# Approximate values from a learned model for materials that may not exist

According to ML-r²SCAN+rVV10, NaF(100) [Fm-3m]/LaCuOSe(102) [P4/nmm] (remark: this method failed a lab check) has a work of interfacial separation of 0.51 J m⁻².